Estimated by a model fitted to DFT

Calculations on a complex of a Mn substitutional on Hf and a Mg substitutional on Hf in orthorhombic hafnium(IV) oxide (Pca2_1, no. 29) with ML-HSE06 yield a pair binding energy ((Mg_Hf–Mn_Hf) (q = -1) from Mg_Hf (q = -2) + Mn_Hf (q = +1), energy cost of separating the pair) of 0.65 eV. Calculations on a complex of a W substitutional on Ti and a Ga substitutional on Sr in tetragonal strontium titanium trioxide with ML-HSE06 (remark: shallow levels aren't counted) yield an Ec − ε(0/−1) of 0.05 eV. Calculations on a complex of a Lu substitutional on La and a Cl substitutional on O in hexagonal lanthanum sesquioxide (P-3m1, no. 164) with surrogate HSE06 yield a pair binding energy ((Cl_O–Lu_La) (q = +1) from Cl_O (q = +1) + Lu_La (q = 0), energy cost of separating the pair) of 0.39 eV. With ML-estimated HSE06, we obtain for a complex of a Mg substitutional on Si and a Ge substitutional on C in 4H-carborundum (P6_3mc, no. 186) a pair binding energy (neutral pair from neutral constituents, energy cost of separating the pair) of 1.12 eV. Calculations on Li on Hf's site next to Ti on Hf's site in HfZrO4 (Pc) (an ordered alloy) with ML-predicted HSE06 (remark: shallow levels aren't counted) yield an Ec − ε(−3/−4) of 1.23 eV. With estimated r2SCAN, we obtain for diffusion of interstitial Cu in zircon-type hafnium(IV) silicate (q = 0) a migration barrier of 0.2 eV. Calculations on a complex of an O interstitial and a B substitutional on Al in aluminium nitride with ML-estimated HSE06 (remark: shallow levels aren't counted) yield an ε(+2/+1) − Ev of 0.3 eV. Calculations on a complex of a Ta substitutional on Zn and a Ta substitutional on Zn in zinc monoselenide with estimated HSE06 yield a pair binding energy ((Ta_Zn–Ta_Zn) (q = +1) from Ta_Zn (q = 0) + Ta_Zn (q = +1), energy cost of separating the pair) of 0.33 eV. With estimated HSE06, we obtain for diffusion of interstitial Mo in θ-aluminum(III) oxide (q = 0) a migration barrier of 0.6 eV. With surrogate HSE06, we obtain for interstitial H next to interstitial K in cubic BAs (F-43m) (remark: shallow levels aren't counted) an ε(+1/0) − Ev of 0.29 eV. With estimated HSE06, we obtain for Cl on O's site next to Si on Zn's site in wurtzite ZnO (P63mc) a pair binding energy ((Cl_O–Si_Zn) (q = +3) from Cl_O (q = +1) + Si_Zn (q = +2), energy cost of separating the pair) of -1.72 eV. With surrogate HSE06, we obtain for a complex of a Mn interstitial and a substitutional Ge dopant in elemental silicon (remark: shallow levels aren't counted) an ε(+1/0) − Ev of 1 eV.